Estimated by a model fitted to DFT

formula	space group	system	theory	result
monoclinic hafnium dioxide	-	H_i-Br_O complex	ML-HSE	pair binding energy (energy released on pairing) for neutral pair from neutral constituents 3.19 eV
4H-carborundum	P6_3mc, no. 186	Ni_i-Na_C complex	ML-predicted HSE	pair binding energy (energy released on pairing) for Na_C (q = 0) + Ni_i (q = 0) → (Na_C–Ni_i) (q = 0) 1.83 eV